Estimates from a network trained on simulations

Within ML-r2SCAN meta-GGA, HoIr2Zr (P4/mmm) is found to have a formation energy from the elements of -0.96 eV per atom. The (01-12) face of lead borophosphate (PbBPO5) (P3_121) (from the bulk band edges) was studied in ML-r2SCAN meta-GGA, where its E_vac − E_VBM equals 7.76 eV. An yttrium-on-barium substitution (Y_Ba) in BaMo4O8(PO4)2 (I-42m) was studied in ML-HSE06 hybrid DFT (remark: further charges may be stable), where its E(0/-) - E_VBM equals 2.89 eV. amorphous Zr61Al23La16 oxide was studied in ML-r2SCAN meta-GGA (remark: a learned potential made the glass), where its static dielectric constant ε0 equals 20.9.